AuRhNb6Ti8Ta9 [No. 81]
functional: ML-r2SCAN meta-GGA
electron-phonon resistivity at 300 K: 84 uOhm cm

DyTe2S [No. 63]
functional: ML-r2SCAN meta-GGA
electron-phonon resistivity at 300 K: 18 uOhm cm

ZnAlLa [No. 221]
functional: ML-r2SCAN meta-GGA
electron-phonon resistivity at 300 K: 46 uOhm cm

Pb2Au2Ru [No. 15]
functional: ML-r2SCAN meta-GGA
electron-phonon resistivity at 300 K: 68 uOhm cm

Ti2Li [I4/mmm]
functional: ML-GGA-PBEsol
electron-phonon resistivity at 300 K: 54 uOhm cm

LiC6 [No. 191]
functional: ML-r2SCAN meta-GGA
electron-phonon resistivity at 300 K: 4.3 uOhm cm

CoIn3N [No. 63]
functional: ML-r2SCAN meta-GGA
electron-phonon resistivity at 300 K: 50 uOhm cm

GaMnNi2 [No. 139]
functional: ML-GGA-PBEsol
electron-phonon resistivity at 300 K: 6 uOhm cm

NiBiO3 [No. 21]
functional: ML-GGA-PBEsol
electron-phonon resistivity at 300 K: 84 uOhm cm

Ga3Ta5 [No. 140]
functional: ML-r2SCAN meta-GGA
electron-phonon resistivity at 300 K: 56 uOhm cm

LaLiN [No. 129]
functional: ML-r2SCAN meta-GGA
electron-phonon resistivity at 300 K: 33 uOhm cm

SnSc5Te4 [No. 87]
functional: ML-r2SCAN meta-GGA
electron-phonon resistivity at 300 K: 36 uOhm cm

PbTm3C [No. 221]
functional: ML-GGA-PBEsol
electron-phonon resistivity at 300 K: 30 uOhm cm

Mo3Ti2ScN6 [No. 38]
functional: ML-r2SCAN meta-GGA
electron-phonon resistivity at 300 K: 64 uOhm cm

Ni4MgSr [No. 216]
functional: ML-r2SCAN meta-GGA
electron-phonon resistivity at 300 K: 23 uOhm cm

Al7Ca4Si3B15 [No. 139]
functional: ML-r2SCAN meta-GGA
electron-phonon resistivity at 300 K: 20 uOhm cm